ML-r²SCAN predicts that tetragonal Au₃WTi₄ in No. 123 has a stiffness coefficient c33 of 199 GPa.

ML-r²SCAN gives rhombohedral Al₄YCa₂Ba in No. 166 a stiffness coefficient c33 of 88 GPa.